Task: estimate the ML-r2SCAN result for SrMg(AsO4)(OH) [C2/c].
Answer: E 119 GPa

Task: estimate the ML-r2SCAN result for tetragonal Dy6Mg2Ti3NiO18 [P4mm].
Answer: Debye temperature θD 488 K

Q: What does ML-r2SCAN give for tetragonal YSc2Al9Ga3Ni3 [P-4m2]?
A: The interband contribution to ε2 at 5 eV is 9.8.

Task: estimate the ML-r2SCAN+rVV10 result for trigonal VH5C6O [P312].
Answer: energy separation to the next conduction band 0.04 eV